Estimates, from a fitted model

For each compound: ML-estimated Debye temperature [K]; ML-estimated thermal conductivity [W/(m K)]; ML-estimated formation enthalpy per atom [eV/atom]
AlCMn$_{2}$ | 589 17.1 -0.20
SrAl2Pt | 276 24.2 -0.83
ZrNb$_{2}$Co$_{3}$NiRh$_{2}$ | 352 15.3 -0.39
Zr$_{6}$Pt$_{7}$Sn$_{16}$ | 249 5.7 -0.73
Ir$_{0.84}$Ru$_{0.06}$Os$_{0.08}$Rh$_{0.02}$ (No. 225) | 400 86 0.01
SrCo$_{2}$Sn$_{9}$ | 227 11.1 -0.23
CoNi$_{6}$Te$_{6}$ (No. 227) | 236 11.6 -0.25
Fe$_{2.67}$Ni$_{0.33}$P | 409 6.2 -0.36
Fe$_{20}$Ni$_{2}$Sm | 401 22.1 -0.02
W$_{0.61}$Fe$_{0.39}$ | 385 13.3 0.05
NdSb$_{12}$Ir$_{4}$ (No. 204) | 247 3.19 -0.46
ONi$_{2}$B$_{2}$C | 591 23.1 -0.67
Ce$_{3}$As$_{4}$Pd$_{3}$ | 258 1.93 -1.21
NbSiNi$_{2}$ (No. 225) | 280 10.4 -0.54
NdPdAs (No. 62) | 259 2.52 -1.27
Sr$_{2}$Ti$_{2}$Rh$_{2}$OF$_{2}$ | 314 2.02 -2.35
V$_{2.1}$Fe$_{0.9}$Ge | 505 13.7 -0.34
Al2Co5Au | 377 25.3 -0.28
SrRh$_{3}$Si$_{2}$ | 435 33.1 -0.92
HfNbS$_{0.25}$Ta$_{0.75}$ | 237 11.2 -0.32
RbBaYSi$_{3}$O$_{9}$ (No. 14) | 417 1.53 -3.32
Nb$_{0.86}$CoSb$_{0.8}$As$_{0.2}$ (No. 216) | 367 5.8 -0.39
YRhTe | 267 2.73 -1.21
HoTi2Si2 | 437 18.2 -0.79
SbZnO | 253 4.39 -0.97
NdPtAs2 | 253 7.0 -1.04
TmFeC$_{2}$ (No. 38) | 449 11.0 -0.39
Al$_{3}$Fe$_{2}$ | 580 10.4 -0.30
K0.97Tl0.03F | 314 3.93 -2.89
Ga$_{0.85}$Al$_{0.15}$Ta$_{4}$Se$_{8}$ | 224 1.35 -0.88
Rh$_{0.7}$Ru$_{0.3}$ | 505 113 0.00
Li$_{3}$TaBi$_{2}$ | 193 2.39 -0.38